Machine-learning estimates, not calculations

| formula | method | separation work [J/m^2] |
|---|---|---|
| monoclinic Lu$_2$WO$_6$(101)/rhombohedral B$_6$As(0001) junction | estimated r²SCAN+rVV10 | 2.92 |